Estimates, from a fitted model

# ML-estimated heat conductivity [W m⁻¹ K⁻¹]; ML-estimated melting temperature [kelvin]; ML-estimated formation enthalpy [eV/atom]; ML-estimated mean atomic volume [Å³]; ML-estimated Debye characteristic temperature [K]
Ca2.6622Cd0.2958Mn0.003Fe0.099Al1.94Si3O12 5.5 1854 -3.33 10.47 759
hexagonal Ni3CdO4 (P6_3mc, #186) 7.0 1698 -1.22 10.13 429
Mg2Ge0.65Si0.35 3.86 1349 -0.33 21.5 503
Zr0.6Ti0.4CoSb 12.1 1787 -0.72 17.97 396
LiY0.16Lu0.84F4 3.87 1130 -4.03 11.65 366
CsMgCrF6 1.65 1303 -3.34 15.20 347
DyErLuO14Si4Y 3.41 2077 -3.54 12.85 495
orthorhombic K3AlCu2 (Ibam, #72) 31.9 589 0.02 35.5 161
Rb3AlAg3ClO4 0.84 1075 -1.57 21.4 198
trigonal SrMg2As2 (P-3m1, #164) 5.7 1746 -1.08 25.0 345
Ca6Mg4NbP9 1.84 1587 -1.10 21.9 397
Rb3Na15Sr2Te2Se9 1.18 1224 -1.34 28.8 226
cubic LiCaBi (F-43m, #216) 3.03 1299 -0.88 26.4 240
SrBa(BSe3)F 0.96 1249 -2.01 25.7 201
Cs3Er2Br6Cl3 0.52 1036 -2.32 35.0 140
FeBrO 6.9 1016 -1.25 18.41 234